Estimated by a model fitted to DFT

[ML-r2SCAN+rVV10] PdCoO₂(011̄2) [R3̄m] grown on molybdenum trioxide (100) [Pnma] (remark: this method failed a lab check: work of separation): work of separation = 0.72 J/m²